Compound  Method  Remark  Mass density (ρ) [g/cm³]
amorphous In19Ge18P28Zn35  ML-r2SCAN+rVV10  a learned potential made the glass  5.4